Predictions of a model fitted to DFT for materials that may not exist (not calculations)

1. Ru₄TiHf₂Ca(101̄0) slab [R3̄m, No. 166]: an ML model of the study of adsorption in HSE06+D4 (starting from r2SCAN+rVV10's structures) adsorption energy of H by HSE06+D4 -1.25 eV
2. MgZr8 [C2/m], (001) surface: ML-r2SCAN meta-GGA adsorption energy of F by r2SCAN -2.86 eV